These calculated values have been blurred a little, so none is exact.

For reference, the approximate HSE06 migration energy for two-dimensional diffusion in the (0 0 1) plane for migration of the Se$_{As}$–V$_{As}$ pair in ordered In$_{0.5}$Ga$_{0.5}$As (P$\bar{4}$m2, ordered zinc-blende, charge state +2) (remark: The guest and the vacancy have formal charges of one sign, so they may repel, and be kept together only by the definition) is about 2.29 eV.
[approximate r2SCAN] The migration energy (E$_m$) parallel to [0 0 1] for migration of the chromium interstitial in germanium oxide (GeO$_2$) (P3$_1$21, α-quartz, charge state +3, unpaired electrons: 3) is about 0.58 eV.
The approximate r2SCAN result for the migration energy for two-dimensional diffusion in the (0 0 1) plane of migration of the manganese interstitial in tin(II) oxide (SnO) (P4/nmm, tetragonal, charge state +2, unpaired electrons: 5) is about 0.22 eV.
With approximate r2SCAN, the migration energy (E$_m$) parallel to [0 0 1] for migration of the silver interstitial in titanium(IV) oxide (TiO$_2$) (P4$_2$/mnm, rutile, charge state +1) is about 0.54 eV.
Density functional theory with approximate HSE06 puts the migration energy for two-dimensional diffusion in the (0 0 1) plane for migration of the Bi$_{Si}$–V$_{Si}$ pair in carborundum (SiC) (P6$_3$mc, 4H, charge state +1, unpaired electrons: 2) at about 7.3 eV.
For migration of the platinum interstitial in lithium metatantalate (LiTaO$_3$) (R3c, rhombohedral, charge state +2), the approximate r2SCAN migration energy (E$_m$) for three-dimensional transport is 1.07 eV.
At the approximate HSE06 level, the migration energy (E$_m$) for three-dimensional transport for migration of the aluminum interstitial in yttrium(III) oxide (Y$_2$O$_3$) (Ia$\bar{3}$, bixbyite, charge state +3) is about 1.92 eV.
The approximate r2SCAN prediction for the migration energy (E$_m$) for three-dimensional transport of Hf migration by the interstitial mechanism in ZnSe (F-43m, zinc-blende, charge +2) is about 0.94 eV.
For F migration by the vacancy mechanism in TiN (Fm-3m, rock-salt, on N's site, paired with a vacancy of N), the migration energy (E$_m$) for three-dimensional transport expected from approximate r2SCAN is about 2.7 eV.
The predicted migration energy (E$_m$) for three-dimensional transport for migration of the platinum interstitial in cadmium(II) telluride (CdTe) (charge state 0), using approximate HSE06, is about 0.30 eV.
If you need the migration energy (E$_m$) for three-dimensional transport for migration of the tantalum interstitial in ordered Si$_{0.5}$Ge$_{0.5}$ (F$\bar{4}$3m, ordered zinc-blende, charge state +1, unpaired electrons: 2), approximate r2SCAN gives 2.09 eV.
If approximate r2SCAN is used for migration of the tantalum interstitial in carborundum (SiC) (F$\bar{4}$3m, 3C, charge state +1) (remark: r2SCAN's barrier changed by -0.30 eV from the smaller supercell to the larger, so it may not be converged in the cell's size; In r2SCAN, at the lowest form, the triplet lies only +0.33 eV from the closed shell before it relaxes, and it has a path only in the smaller cell), the resulting migration energy (E$_m$) for three-dimensional transport is about 1.51 eV.
The value we adopt for the approximate r2SCAN migration energy (E$_m$) parallel to [0 0 1] of migration of the hydrogen interstitial in germanium oxide (GeO$_2$) (P4$_2$/mnm, rutile, charge state +1) is 0.4 eV.
The approximate r2SCAN functional places the migration energy (E$_m$) for three-dimensional transport for migration of the Ag$_{Ir}$–V$_{Ir}$ pair in iridium (Ir) at about 2.66 eV.
For the migration energy for two-dimensional diffusion in the (0 0 1) plane for migration of the In$_{Al}$–V$_{Al}$ pair in aluminium nitride (AlN) (charge state -3), the approximate r2SCAN value is 2.51 eV.
For reference, the approximate HSE06 migration energy for two-dimensional diffusion in the (0 0 1) plane for migration of the titanium interstitial in molybdenum(IV) sulfide (MoS$_2$) (P6$_3$/mmc, bulk 2H, charge state +2, unpaired electrons: 2) (remark: r2SCAN's barrier changed by -0.16 eV from the smaller supercell to the larger, so it may not be converged in the cell's size) is 0.96 eV.
